{"formula": "amorphous As88Mg12 oxynitride with 37% N", "xc": "ML-DFT-HSE06", "remark": "a learned potential made the glass", "estimated gap with tail states [eV]": 3.25}
{"formula": "amorphous La2O3-Al2O3-SiO2 (36 mol% Al2O3 and 24.6 mol% SiO2, balance La2O3)", "xc": "ML-DFT-HSE06", "remark": "a learned potential made the glass", "estimated gap with tail states [eV]": 5.33}
{"formula": "amorphous Se70Sb17Ge13", "xc": "ML-DFT-HSE06", "remark": "a learned potential made the glass", "estimated gap without tail states [eV]": 1.99}
{"formula": "amorphous Se79Sb18Ge3", "xc": "ML-DFT-HSE06", "remark": "a learned potential made the glass", "estimated gap without tail states [eV]": 1.62}
{"formula": "amorphous Ta0.44Si0.32La0.24O1.63N0.31", "xc": "ML-DFT-HSE06", "remark": "a learned potential made the glass", "estimated gap with tail states [eV]": 4.09}
{"formula": "amorphous SiO2-Al2O3-MgO-Ta2O5 (27 mol% MgO, 17.8 mol% Al2O3 and 4.9 mol% Ta2O5, balance SiO2)", "xc": "ML-DFT-r2SCAN", "remark": "a learned potential made the glass", "estimated gap with tail states [eV]": 4.21}
{"formula": "amorphous As24Sb21Te55", "xc": "ML-r²SCAN+D3", "remark": "a learned potential made the glass", "estimated gap without tail states [eV]": 0.97}
{"formula": "amorphous As48La47Ti5 oxynitride with 21% N", "xc": "ML-DFT-r2SCAN", "remark": "a learned potential made the glass", "estimated gap with tail states [eV]": 2.82}